Compound  Space group  Case  Theory  Remark  Result
Na2CdSi2O6  Cc  (13-3) face  ML-DFT-r2SCAN  -  VBM depth below vacuum 5.7 eV
LaxBi1−xAlO3 (x = 0.5)/LaScO3 interface, coherently strained to (001)-oriented LaScO3  -  -  an ML model of a dielectric-dependent hybrid with spin–orbit coupling  this method failed a lab check  Ev(La0.5Bi0.5AlO3) - Ev(LaScO3) 0.3 eV
HfSF  P2_13  -  ML-DFT-r2SCAN  -  ħω_p 2.0 eV
Ca6V5P  Immm  (121) face  ML-DFT-r2SCAN  -  work function Φ 2.8 eV
BaPtO3  P6_3cm  -  ML-DFT-HSE06  -  ΔHf -1.6 eV atom⁻¹
Hf14.3Si11.5Al9.1O65.2 glass  -  -  ML-r2SCAN+rVV10  a learned potential made the glass  formation energy relative to the pure elements -3.3 eV atom⁻¹
ScHfSn  P4/nmm  (110) face  ML-DFT-r2SCAN  -  surface energy per unit area 1.3 J/m²
Pn-3m Cu2O(110) on P21/c Pb2O3(10-1)  -  -  ML-r2SCAN+rVV10 with HSE06 band edges  -  Ev(Cu2O) - Ev(Pb2O3) 0.9 eV
amorphous Ni71La29 oxide  -  -  ML-r2SCAN+rVV10  a learned potential made the glass  formation energy relative to the pure elements -2.2 eV atom⁻¹
Sc3Pt4Ga4  Immm  -  ML-DFT-r2SCAN  -  shear modulus G 37 GPa
LiInTi2O6  Pmc21  -  ML-DFT-HSE06  -  high-frequency dielectric constant 4.8
ZnAl4As4S  R3m  (01-12) face  an ML model of the study of adsorption in HSE06+D4 (starting from r2SCAN's structures)  -  energy of adsorption of sulfur from D4-corrected HSE06 -0.3 eV
Pb(111) on TaN-ended Ta2N(−12−11) (ε-Fe2N structure)  -  -  ML-r2SCAN+rVV10  this method failed a lab check  work of separation W_sep 1.9 J/m²
HfSn on amorphous HfSiO4 with 4.5 O/nm² between them  -  -  ML-DFT-r2SCAN  a learned potential made the glass  work of separation W_sep without relaxation 1.9 J/m²
Y2Ge2O7  P2_1/c  -  ML-DFT-r2SCAN  -  average linear thermal expansion coefficient at 300 K 2 10⁻⁶/K
Os3Ta deposited on a-ZrO2  -  -  ML-DFT-r2SCAN  a learned potential made the glass  work of separation W_sep without relaxation 3.0 J/m²